Rough figures, taken from calculations and perturbed at random.

The approximate r²SCAN (VASP, on a learned potential's structure, cutoff ev: 450, mesh ang: 45, semicore: True) value of the segregation energy per defect for a Mo Σ3(111) grain boundary with a vacancy at the tight site is about -2.97 eV.
This section concerns the GaP/Si(001) heterojunction with In replacing an interfacial Si atom (2D concentration of 1.69×10¹⁴ atoms per cm²), whose segregation energy (from the interior of Si) in approximate r2SCAN is -0.8 eV.
Next is largely disordered Sr3Ti on amorphous HfO2 (remark: a learned potential made the glass), where approximate r2SCAN puts the unrelaxed work of separation at about 3.5 J/m².
Approximate HSE06 puts the segregation energy (from the interior of Al0.25Ga0.75N) for substitutional Be on the Al or Ga site at the Al0.25Ga0.75N/GaN(0001) heterointerface (2D concentration of 2.85×10¹⁴ atoms per cm²) at -0.12 eV.
The value we adopt for the approximate r2SCAN partition energy (inside Si0.5Ge0.5 less inside Si) of Sb replacing Ge or Si at the interface between Si0.5Ge0.5 and the Si(001) substrate (2D concentration of 1.69×10¹⁴ atoms per cm²) (remark: the alloy is an ordered stand-in) is about 0.06 eV.
For a system consisting of H as an interstitial at the interface of Si0.5Ge0.5 on Ge(001) (1.55×10¹⁴ per cm²) (remark: the alloy is an ordered stand-in), the approximate HSE06 segregation energy (from the interior of Ge) is -0.16 eV.
Within approximate r²SCAN+rVV10 with HSE06 band edges, the hole barrier from the lower sheet into the upper for GaGeTe on GaS (remark: this method failed a lab check: barrier for holes) comes to -1.57 eV.
Entry for N_S-H_i in tungstenite (tungsten disulfide) (P6_3/mmc): approximate HSE06 binding energy (positive if they attract) (between neutral defects) = about 4.0 eV.
For the metastable transition level below conduction band (+1/0) for P on Si's site next to interstitial H in 4H-SiC (P63mc), the approximate HSE06 value is about 2.37 eV.
The predicted migration barrier (in all three dimensions) for P_i diffusion in AlAs (aluminum arsenide) (singly positive), using approximate r2SCAN, is 0.64 eV.
The predicted migration barrier (in all three dimensions) for P_i diffusion in rhombohedral yttrium oxyfluoride (singly negative), using approximate HSE06, is 1.46 eV.
